Estimates, from a fitted model

For each compound: ML-estimated band-gap energy [eV]; ML-estimated heat of formation [eV/atom]
Bi3Br2LiO4, 2.96 -1.42
NiSe2Zn, 0.89 -0.54
BiBrO2Zn, 3.00 -1.37
Br2Ca2NiO2, 3.04 -2.33
ZnW0.4Mo0.6O4, 3.47 -2.01
CdSe0.99Te0.01, 1.71 -0.73
Al4Cd3Hg12Te21, 0.80 -0.33
AlAsS5Sr2, 2.76 -1.52
Sr0.85Ba0.15Te, 3.35 -1.97
Sr3N2, 0.99 -0.70
KZn0.2Cd0.8Sb, 0.52 -0.45
BaEu3Sn3B4S16, 2.04 -1.15
Al0.9In0.1N (P63mc), 4.95 -1.47
N1.88Bi0.12, 4.11 0.59
CuHfRbSe3 (Cmcm), 1.09 -1.26
GaAs0.91Sb0.09, 1.15 -0.38
Ag8O6Rb3, 1.78 -0.54
Li2CdSi0.3C0.7, 1.24 -0.11
BaCs2Se11Ta2, 1.59 -1.00
Sb2Se5Sn, 1.00 -0.31
BaBr4O12Pt, 2.62 -0.45
CuGe3In2O10 (P2_1/m), 3.31 -1.79
LaSe0.72S1.28, 1.64 -2.07
Bi3NO11W2, 2.93 -1.63